Machine-learning estimates, not calculations

Fd-3m LaRh2(100) on R-3m HgIn(01-12)
functional: surrogate r²SCAN+rVV10
work of separation: 2.45 J/m²

rhombohedral NaTlO₂(101̄4) grown on cubic SiC₂N₄(100)
functional: surrogate r²SCAN+rVV10
work of separation: 0.46 J/m²

cubic K(111) grown on rhombohedral YOF(0001)
functional: surrogate r²SCAN+rVV10
remark: this method failed a lab check: work of separation
work of separation: 0.35 J/m²

P63/mmc Nd(0001) on P6/mmm YCu5(0001)
functional: surrogate r²SCAN+rVV10
work of separation: 2.55 J/m²

hexagonal ZnS(0001)A grown on cubic CaF₂(111)
functional: surrogate r²SCAN+rVV10
work of separation: 0.32 J/m²

orthorhombic Sr₂SnS₄(100) grown on cubic CdSe(110)
functional: surrogate r²SCAN+rVV10
work of separation: 0.77 J/m²

cubic Cu(111) grown on tetragonal MnPd(001)
functional: surrogate r²SCAN+rVV10
work of separation: 3.11 J/m²

NiAl(110)/RhSi(001)
functional: surrogate r²SCAN+rVV10
remark: this method has passed no lab check, and failed one on pairs that react
work of separation: 2.98 J/m²

hexagonal Ti(0001) grown on tetragonal FeNi(001)
functional: surrogate r²SCAN+rVV10
work of separation: 4.88 J/m²

Fm-3m Pd(110) on P63/mmc AlTi4N3(0001)
functional: surrogate r²SCAN+rVV10
work of separation: 5.3 J/m²

hexagonal C(0001) grown on cubic Th(111)
functional: surrogate r²SCAN+rVV10
work of separation: 0.82 J/m²

monoclinic SrAl₄O₇(001) grown on cubic CsHgF₃(110)
functional: surrogate r²SCAN+rVV10
work of separation: 2.04 J/m²